## Zr13Mo3N16 [Pm-3m], neutral N vacancy, N-rich
ML-r²SCAN results
formation enthalpy: 0.10 eV

## Rb2RhAgH6 [P-3m1], neutral H vacancy, H-rich
ML-r²SCAN results
formation enthalpy: 1.22 eV

## Al$_{10}$Fe$_{2}$Tm [Cmcm], neutral missing aluminum atom, Al-rich limit
ML-r²SCAN results
formation enthalpy: 1.17 eV

## YScZn2Sn2 [P63/mmc], neutral Sn vacancy, Sn-rich
ML-r²SCAN results
formation enthalpy: 2.58 eV

## CdHgSSe [I2$_{1}$2$_{1}$2$_{1}$], neutral missing sulfur atom, S-rich limit
ML-r²SCAN+rVV10 results
formation enthalpy: 1.84 eV

## F$_{7}$InLi$_{2}$Mg [Imma], neutral missing lithium atom, Li-rich limit
ML-r²SCAN results
formation enthalpy: 7.31 eV

## YSc5Mg6 [Immm], neutral Mg vacancy, Mg-rich
ML-r²SCAN results
formation enthalpy: 1.53 eV

## NdO$_{4}$Rb$_{5}$ [Pmmn], neutral missing rubidium atom, Rb-rich limit
ML-r²SCAN+rVV10 results
formation enthalpy: 2.31 eV

## SrCaN [P21/m], neutral N vacancy, N-rich
ML-r²SCAN results
formation enthalpy: 2.64 eV

## LuPt$_{3}$ [Pm$\bar{3}$m], neutral missing lutetium atom, Lu-rich limit
ML-r²SCAN results
formation enthalpy: 6.08 eV

## Au$_{3}$InSr$_{6}$ [P2$_{1}$/m], neutral missing indium atom, In-rich limit
ML-r²SCAN results
formation enthalpy: 1.11 eV

## SrNbO3 [Pm-3m], neutral O vacancy, O-rich
ML-r²SCAN results
formation enthalpy: 6.55 eV

## ThPtAl3 [I4mm], neutral Al vacancy, Al-rich
ML-r²SCAN results
formation enthalpy: 2.15 eV

## O$_{27}$Pb$_{10}$V$_{6}$ [R3m], neutral missing oxygen atom, O-rich limit
ML-r²SCAN results
formation enthalpy: 0.80 eV

## N$_{4}$Ta$_{3}$Ti [P$\bar{6}$m2], neutral missing nitrogen atom, N-rich limit
ML-r²SCAN results
formation enthalpy: 2.84 eV

## LiBS2O8 [Pc], neutral Li vacancy, Li-rich
ML-r²SCAN results
formation enthalpy: 6.70 eV